Estimated by a model fitted to DFT

1. wurtzite GaN, Si replacing N next to a F interstitial: surrogate HSE06 (remark: shallow levels aren't counted) (6+/5+) thermodynamic transition level above the valence band edge 0.04 eV
2. low quartz (SiO₂), F interstitial next to a K interstitial: ML-HSE06 (remark: shallow levels aren't counted) (+/0) thermodynamic transition level above the valence band edge 0.93 eV
3. alpha-Al2O3 (R-3c), La on Al's site next to interstitial Be: estimated HSE06 (remark: shallow levels aren't counted) (-/2-) thermodynamic transition level above the valence band edge 8.1 eV
4. m-HfO₂, Re replacing Hf next to an O vacancy: surrogate HSE06 (remark: shallow levels aren't counted) (-/2-) thermodynamic transition level above the valence band edge 4.9 eV
5. diamond cubic Si, substitutional Cd atom next to a N interstitial: surrogate HSE06 (remark: shallow levels aren't counted) (+/0) thermodynamic transition level above the valence band edge 0.33 eV
6. MgO (Fm3̄m, no. 225), Sc replacing Mg next to a H interstitial: estimated HSE06 (remark: shallow levels aren't counted) (2+/0) thermodynamic transition level above the valence band edge 4.06 eV
7. monoclinic ZrO₂ (P2₁/c, no. 14), Ba replacing Zr next to La replacing Zr: estimated HSE06 (remark: shallow levels aren't counted) (+/0) thermodynamic transition level above the valence band edge 0.5 eV
8. 4H-SiC (P63mc), Ni on Si's site next to Se on Si's site: ML-HSE06 (remark: shallow levels aren't counted) (-/2-) thermodynamic transition level above the valence band edge 2.92 eV
9. ordered Hf₀.₅Zr₀.₅O₂ (Pc, no. 7), Cu replacing Hf next to Mn replacing Hf, alloy in an ordered configuration: ML-HSE06 (remark: shallow levels aren't counted) (4-/5-) thermodynamic transition level above the valence band edge 3.42 eV
10. c-In₂O₃, W replacing In next to a Mn interstitial: ML-estimated HSE06 (remark: shallow levels aren't counted) (3+/2+) thermodynamic transition level above the valence band edge 2.2 eV